crystal & space group & functional & estimated band gap [eV] \\
\hline
W2MoSe6 & P63/mcm & ML-r2SCAN+rVV10 & 1.14 \\